Estimates, from a fitted model

Table. ML-estimated dielectric constant.
PbMnSe2O6 | 13
Ba$_{3}$STe$_{4}$O$_{14}$ | 13
SrSn$_{0.9}$Al$_{0.1}$O$_{3}$ | 19
Na$_{2}$P$_{3}$SbO$_{8}$ | 7.7
trigonal Na$_{3}$Sc$_{2}$Br$_{9}$ (P$\bar{3}$m1) | 7.2
B4 Lu3 O12 Sb1 | 12
Sr$_{5}$Ta$_{4}$S$_{15}$ | 39
Ba$_{2}$HoNbLa$_{0.0171}$Nd$_{0.0009}$O$_{6.036}$ | 40